{"formula": "Li7Hf10Br10O6", "sg": "C2/m", "xc": "ML-r²SCAN", "light transmittance τ_v of a 10 nm layer [%]": 56}
{"formula": "Fe₇₆Mo₈P₁₆ metallic glass", "xc": "ML-r²SCAN", "remark": "a learned potential made the glass", "average atomic coordination": 12}
{"formula": "Hf₈NP₃Te₄", "sg": "#166", "xc": "ML-r²SCAN", "universal anisotropy": 0.4}
{"formula": "VCoHf", "sg": "Pnma", "xc": "ML-r²SCAN", "product of bulk resistivity and mean free path (ρ_0λ) along the optimal axis [×10⁻¹⁶ Ω m²]": 17}